ML-r²SCAN gives Hf2Nb5Tc (space group #123) an AU of 0.8.
ML-r²SCAN gives sodium superoxide (space group #14) an AU of 1.2.
ML-r²SCAN predicts that Mg3Al2Sn (space group P4/mmm) has an AU of 0.19.
ML-r²SCAN predicts that Mg2Sc6Co15Ge5 (space group #160) has an AU of 0.15.